A fitted model's guesses for real and hypothetical materials:

- hexagonal PrPtCd(0001) surface (P6̄2m, no. 189): ML-RPBE adsorption energy of C by RPBE 3.1 eV
- melt-quenched amorphous Ge₂₂Si₆Sb₁₀Se₆₂ (at.%): ML-r2SCAN+D3 (remark: a learned potential made the glass) formation energy -0.2 eV/atom
- TiOs on AlGaAs2(110): ML-DFT (r2SCAN) interface energy 1.2 J/m²
- rhombohedral antimony (Sb) (R3̄m, no. 166), S at infinite dilution: ML-r2SCAN+rVV10 heat of solution from its element 0.2 eV